A fitted model's guesses for possibly hypothetical materials

ML-r²SCAN with HSE06 band edges predicts that the Sc5Sn3/β-Ga2O3(100) metal-semiconductor junction (remark: this method failed a lab check) has an n-type barrier height of 0.05 eV.